the thallium hexachlorostannate(331) surface (space group Fm-3m) (from the bulk band edges) was studied in ML-DFT-HSE06, where its VBM depth below vacuum equals 8.05 eV.